Surrogate-model predictions

1. NaCl-type NdS (100)/orthorhombic ZrPtGe (001): ML-r2SCAN+rVV10 work of separation 1.9 J/m^2